Machine-learning estimates, not calculations

* Fm-3m Al(111) grown on Pnma Ni2Si(101): ML-r²SCAN+rVV10 interface separation energy 3.2 J m⁻²
* Nb(110) on rutile-type GeO2(110): ML-r²SCAN+rVV10 (remark: this method failed a lab check: a work of adhesion's change between two substrates) work of interfacial separation per unit area 2.4 J m⁻²
* Fm-3m LaSe(100) grown on P6_3/mmc SrIn2P2(10-10): ML-r²SCAN+rVV10 (remark: this method failed a lab check: work of separation) interface separation energy 0.6 J m⁻²
* P4/mmm FePd(101) grown on Fm-3m LiBr(100): ML-r²SCAN+rVV10 (remark: this method failed a lab check: work of separation) interface separation energy 0.5 J m⁻²
* Pm-3m TbHg(100) on P4/mmm SrNb4O6(001): ML-r²SCAN+rVV10 interface separation energy 2.3 J m⁻²
* Im-3m Fe(110) on P21/c La2SiO5(100): ML-r²SCAN+rVV10 (remark: this method failed a lab check: work of separation) interface separation energy 1 J m⁻²
* R3m NiS(11-20) grown on I4/m Nb21S8(110): ML-r²SCAN+rVV10 interface separation energy 3.8 J m⁻²
* Pm-3m BaMoO3(111) grown on Cmcm ZrSi(001): ML-r²SCAN+rVV10 interface separation energy 2.9 J m⁻²
* P-3m1 SiTe2(01-11) grown on P6_3/mmc Ti(0001): ML-r²SCAN+rVV10 interface separation energy 3.2 J m⁻²
* P42/mnm MoO2(100) on P3121 BaZnO2(0001): ML-r²SCAN+rVV10 (remark: this method failed a lab check: work of separation) interface separation energy 1 J m⁻²
* Im-3m Fe(111) grown on Pbcn W2C(010): ML-r²SCAN+rVV10 interface separation energy 5.3 J m⁻²
* Imm2 Cu2GeTe3(101) grown on P6/mmm ThNi2(0001): ML-r²SCAN+rVV10 interface separation energy 2.7 J m⁻²